NbO on AlN(000-1) was studied in ML-r2SCAN, where its energy per unit interface area equals -0.67 J m⁻². Within ML-r2SCAN, glassy Ta18.6Pb7.2Zr6.9O67.4 (remark: a learned potential made the glass) is found to have a low-frequency dielectric constant of 20.8. Within ML-r2SCAN+rVV10, In4Hg6Te12W3S7 [R3] is found to have a modulus of rigidity of 10.1 GPa. Within ML-r2SCAN+rVV10 with HSE06 band edges, the RbSmS2 (10-11) [R-3m]/Si3N4 (10-10) [P63/m] interface (remark: 4f levels left out) is found to have a VBO (RbSmS2 − Si3N4) of 0.20 eV. Within ML-r2SCAN with HSE06 band edges, a film of Ru2P on Ga2AsP (110) (remark: this method failed a lab check) is found to have a Schottky barrier Φn of 0.95 eV. Within ML-r2SCAN, Pd12HfCa3 [Im-3m] is found to have an E_f of -0.63 eV atom⁻¹. The (11-20) face of La3SbO6 [R-3] was studied in ML-r2SCAN, where its E_vac − E_VBM equals 3.77 eV. β-Al1.5Ga0.5O3/β-Al0.25In0.25Ga1.5O3 on β-Al1.5Ga0.5O3(−201) was studied in an ML model of a dielectric-dependent hybrid with spin–orbit coupling (remark: this method failed a lab check), where its VBO (β-Al1.5Ga0.5O3 − β-Al0.25In0.25Ga1.5O3) equals -0.58 eV. Within ML-r2SCAN with HSE06 band edges, Y incorporated on the Si sublattice in trisilicon tetranitride [P63/m] (remark: further charges may be stable) is found to have a trap level Et − Ev (0/1−) of 0.86 eV. Cr2AlScF11 [C2/c] was studied in ML-r2SCAN+U, where its mh* equals 15.5 m0. The (310) surface of Y2Bi4O8Te [P4/mmm] was studied in ML-r2SCAN, where its surface energy σ equals 0.54 J m⁻². Within ML-r2SCAN+rVV10, Y6Pt2Te3S [C2/m] is found to have a plasma energy of 2.15 eV. As2Mn(PO4)2 [P-1] was studied in ML-r2SCAN+U, where its E_f equals -2.02 eV atom⁻¹. Within ML-r2SCAN, magnesium orthogermanate [P-3m1] (remark: without LO-TO splitting) is found to have a maximum zone-center phonon frequency (no LO-TO splitting) of 840 cm⁻¹. La2Ca2O5 [Cmcm] was studied in ML-HSE06, where its high-frequency relative permittivity equals 3.78. the junction between ZnS0.25Se0.75 and Zn0.3125Cd0.5625Mg0.125S on InP(001) was studied in ML-HSE06 with spin–orbit coupling (remark: this method failed a lab check), where its VBO (ZnS0.25Se0.75 − Zn0.3125Cd0.5625Mg0.125S) equals 0.65 eV. The (010) surface of BaMg15Cd8Te8S16 [P1] was studied in ML-r2SCAN, where its surface energy σ equals 0.42 J m⁻². the junction between LaAl0.25Lu0.75O3 and KTaO3 on NdScO3(001) was studied in an ML model of a dielectric-dependent hybrid with spin–orbit coupling (remark: this method failed a lab check), where its VBO (LaAl0.25Lu0.75O3 − KTaO3) equals 0.44 eV. TaC (100) [Fm-3m] on Ga2O3 (100) [C2/m] was studied in ML-r2SCAN+rVV10 with HSE06 band edges (remark: this method failed a lab check), where its Schottky barrier Φn equals 0.02 eV. AlZnCu6Sr2 [C2/m] was studied in ML-PBEsol, where its intrinsic resistivity at 300 K equals 22.7 uOhm cm. Ni/Ba site exchange in Bi2Ni5GaBa [P63/mmc] (charge: 0) was studied in ML-r2SCAN, where its antisite pair formation energy (nearby sites) equals 4.24 eV. The (20-23) surface of BaAuIn [P-6m2] was studied in ML-PBEsol, where its surface energy σ equals 0.63 J m⁻². Within ML-r2SCAN, a neutral vacancy on the C sublattice in V4CGe2 [P-62m] (C-rich conditions) is found to have an E_form of 2.11 eV. Within ML-r2SCAN, the (0001) face of Co6ZrAs4 [P-6m2] is found to have a vacuum work function of 4.32 eV.